Surrogate-model predictions

crystal	functional	remark	work of separation [J/m²]
P21/m Pt6Si5(001) on P3121 IrGe4(0001)	estimated r²SCAN+rVV10	-	2.6
Pt3Si(10-1) (C2/m) deposited on AlAs(110) (F-43m)	estimated r²SCAN+rVV10	this method failed a lab check: work of separation	2